Estimates for ideal, clean interfaces

Nb$_{3}$B$_{4}$(001) deposited on RuB$_{2}$(100); surrogate r²SCAN+rVV10; work per unit area to separate the interface into two free surfaces 4.47 J/m2
Co$_{2}$MnAl(100) deposited on PtP$_{2}$(100); surrogate r²SCAN+rVV10 (remark: this method failed a lab check: work of separation); work per unit area to separate the interface into two free surfaces 3.45 J/m2
PtTe(0001) deposited on YF$_{3}$(101); surrogate r²SCAN+rVV10 (remark: this method failed a lab check: work of separation); work per unit area to separate the interface into two free surfaces 0.28 J/m2
BaNbO$_{3}$(110) deposited on V$_{3}$S(110); surrogate r²SCAN+rVV10; work per unit area to separate the interface into two free surfaces 1.71 J/m2
ThIr$_{5}$(11$\bar{2}$1) deposited on WB$_{2}$(0001); surrogate r²SCAN+rVV10; work per unit area to separate the interface into two free surfaces 5.66 J/m2
Nb$_{4}$O$_{5}$(101) deposited on Ti$_{2}$AlC(0001); surrogate r²SCAN+rVV10; work per unit area to separate the interface into two free surfaces 3.37 J/m2
Ni$_{3}$P(110) deposited on ZrN(100); surrogate r²SCAN+rVV10; work per unit area to separate the interface into two free surfaces 2.52 J/m2
Pd(100) deposited on Pt$_{2}$Te$_{3}$(0001); surrogate r²SCAN+rVV10; work per unit area to separate the interface into two free surfaces 2.07 J/m2
P6222 NbGe2(0001) on Pnnm RuP2(010); surrogate r²SCAN+rVV10 (remark: this method failed a lab check: work of separation); work per unit area to separate the interface into two free surfaces 2.49 J/m2
PdCu$_{3}$(100) deposited on SrSnO$_{3}$(010); surrogate r²SCAN+rVV10 (remark: this method failed a lab check: work of separation); work per unit area to separate the interface into two free surfaces 1.86 J/m2
PtSn(10$\bar{1}$1) deposited on PtSi(100); surrogate r²SCAN+rVV10; work per unit area to separate the interface into two free surfaces 2.59 J/m2
Cs$_{2}$PbCl$_{6}$(100) deposited on KLaO$_{2}$(10$\bar{1}$4); surrogate r²SCAN+rVV10; work per unit area to separate the interface into two free surfaces 0.36 J/m2
Ba$_{2}$ZrS$_{4}$(001) deposited on ZnSnAs$_{2}$(110); surrogate r²SCAN+rVV10; work per unit area to separate the interface into two free surfaces 0.46 J/m2
Im-3m Nb(100) on I-42m Cu2CdGeSe4(103); surrogate r²SCAN+rVV10 (remark: this method failed a lab check: work of separation); work per unit area to separate the interface into two free surfaces 3.53 J/m2
Fd-3m PrPt2(110) on R-3c LaAlO3(11-20); surrogate r²SCAN+rVV10 (remark: this method failed a lab check: work of separation); work per unit area to separate the interface into two free surfaces 2.05 J/m2
La(111) on Li$_{2}$O(111); surrogate r²SCAN+rVV10 (remark: this method failed a lab check: a work of adhesion's change between two substrates); reversible work per unit area to separate the interface into two free surfaces 0.57 J/m2
P6/mmm CoSn(10-10) on Fm-3m PbS(111); surrogate r²SCAN+rVV10 (remark: this method failed a lab check: work of separation); work per unit area to separate the interface into two free surfaces 0.89 J/m2
Ca$_{4}$Bi$_{2}$O(001) deposited on SrTe(100); surrogate r²SCAN+rVV10; work per unit area to separate the interface into two free surfaces 0.87 J/m2
SiTe$_{2}$(01$\bar{1}$1) deposited on Ag(111); surrogate r²SCAN+rVV10; work per unit area to separate the interface into two free surfaces 0.93 J/m2
NbPd$_{3}$(101) deposited on Ar(100); surrogate r²SCAN+rVV10 (remark: this method failed a lab check: work of separation); work per unit area to separate the interface into two free surfaces 0.29 J/m2
Ta$_{3}$Al$_{2}$C(100) deposited on SiO$_{2}$(001) [I$\bar{4}$2d]; surrogate r²SCAN+rVV10 (remark: this method failed a lab check: work of separation); work per unit area to separate the interface into two free surfaces 2.78 J/m2
LiGa(111) deposited on YbSi$_{2}$(10$\bar{1}$1); surrogate r²SCAN+rVV10; work per unit area to separate the interface into two free surfaces 1.1 J/m2
K(110) deposited on Nb$_{4}$AlC$_{3}$(0001); surrogate r²SCAN+rVV10; work per unit area to separate the interface into two free surfaces 0.87 J/m2
Fd-3m ZrMo2(111) on Pm-3m NdHg(111); surrogate r²SCAN+rVV10; work per unit area to separate the interface into two free surfaces 3.76 J/m2